# Learned estimates of DFT results for materials that may not exist

ML-DFT (r2SCAN) gives Zn2Ga4Si3Ir3Rh3 (space group R-3m) an E_form of -0.52 eV atom⁻¹.
ML-r²SCAN+rVV10 gives Cd (0001) on top of CaCO3 (10−14) (remark: this method failed a lab check) a reversible work per unit area to separate the interface into two free surfaces of 0.40 J/m².